Estimates, from a fitted model

For each compound: ML-estimated volume per atom [Å³]; ML-estimated bulk modulus [GPa]; ML-estimated enthalpy of formation from the elements [eV/atom]; ML-estimated θ_D [kelvin]; ML-estimated coefficient of thermal conductivity [W/(cm K)]
BaC2Se2O6F6: 14.9 17.9 -1.8 212 0.0104
RhMoHCrO7: 12.5 68 -1.7 363 0.0275
Sr3SeS2: 28 52 -2.4 300 0.056
Cs2ReAs2O10: 18.3 27.8 -1.8 218 0.0158
Hg5Br0.1Au5.9: 19.6 87 -0.07 115 0.290
calcium molybdenum nitride CaMoN2 (P6_3/mmc): 11.2 225 -1.1 693 0.276
potassium titanium bromide KTiBr4: 31 12.4 -1.7 139 0.0069
B6H2I2BrCl: 19.7 14.0 -0.33 188 0.0203
Y-Sn-Au compound Y2Sn2Au3: 22 94 -0.75 202 0.146
zirconium titanium oxide Zr0.59Ti0.41O2: 11.2 163 -3.5 595 0.0381
Mg-Sn-Co compound MgSnCo (Pnma): 17.8 78 -0.17 327 0.183
BaAl4Si3: 21 67 -0.27 396 0.0389
SmTi2Sb2C: 19.3 99 -0.9 308 0.098
NdSc(FeO3)2: 11.3 177 -2.8 523 0.0449
IrH10C2I3.7Cl0.3NO2: 15.7 12.5 -0.50 163 0.0106
LiTl3S0.4Mo1.6O8: 17.2 28.1 -1.7 193 0.0087
NiMnSbO4F: 11.4 136 -1.9 447 0.0398
magnesium manganese vanadium oxide MgMnV2O7: 12.2 90 -2.5 471 0.0278
Bi6Br3O7F (Pnma): 18.8 53 -1.4 187 0.0081
yttrium copper sulfide Y2CuS4: 22 76 -1.8 294 0.0192
KFe3As3H4O12F2: 11.7 60 -1.6 383 0.0173
NaHNd2Mo4O16: 13.5 80 -2.4 336 0.0225
CsAsCr2O9: 16.8 24.2 -1.7 255 0.0193
holmium gallium sulfide Ho3GaS6 (Cmc2_1): 22 78 -2.0 288 0.0172
VSiRh: 13.4 209 -0.71 502 0.100
CsLi3C3P3BrO3: 19.2 19.4 -1.1 255 0.0181
ZrPH4C5FO3 (P2_1/c): 12.6 19.2 -1.0 310 0.0227
titanium germanide Ti4Ge3: 16.1 141 -0.73 444 0.0432
SrFe4N11.25W0.75: 12.4 101 -0.06 423 0.076
Zr0.9Hf0.1Si0.5As0.7Te0.8: 22 54 -1.0 274 0.100
copper tantalum oxide Cu4Ta2O9: 11.7 114 -1.8 369 0.0310
NaH4N3BrO4: 12.2 16.1 -0.48 256 0.0123